Surrogate-model predictions

{"compound": "film of BaSnO3(100) (Pm-3m) on K2MgH4(001) (I4/mmm)", "method": "surrogate r2SCAN+rVV10", "work of separation per unit area [J m⁻²]": 1.9}